Estimates, from a fitted model

Columns: ML-estimated highest zone-centre phonon frequency [cm-1]; ML-estimated energy of formation [eV atom⁻¹]; ML-estimated shear modulus [GPa]; ML-estimated volume per atom [Å³]; ML-estimated thermal conductivity [W/(m K)]
In$_4$Cd$_2$SiSe$_{10}$ 410 -0.65 17 27.1 1.00
RuFe2P12 520 -0.42 120 14.61 11.3
K$_2$HSc$_{0.99}$Mg$_{0.01}$F$_6$ 1100 -3.35 19 14.93 1.99
Co$_{0.96}$Fe$_{0.0045}$Cu$_{0.0105}$Ni$_{0.029}$SbS$_{0.996}$ 370 -0.43 70 17.07 5.4
cubic Tm$_{1.9}$Er$_{0.1}$O$_3$ (#206) 620 -3.92 70 14.45 7.2
Ga$_{0.9}$Ge$_{0.1}$ 200 -0.05 20 18.55 33.8
Cu$_{1.1731}$Na$_{0.0489}$Ga$_{5.187}$Se$_{7.591}$ 280 -0.70 25 23.5 2.72
Mn$_2$CePC 620 -0.75 70 14.92 4.08
Ge3Ru 290 -0.20 71 16.47 3.94
WZnMn$_2$O$_6$ 780 -2.10 57 11.24 2.39
SnLa$_2$BaO$_6$ 660 -3.15 56 15.81 2.22
monoclinic YAgSe$_2$O$_6$ (#14) 840 -1.65 21 15.26 1.31
B$_4$TeP$_2$O$_{14}$ 1400 -2.23 36 11.56 6.4
MoTl3O8 810 -1.18 40 13.25 2.23
orthorhombic Co$_{0.6}$Fe$_{1.4}$GeO$_4$ (#62) 780 -1.70 53 11.00 3.13
AlLiS$_2$ 470 -1.50 23 19.69 10.4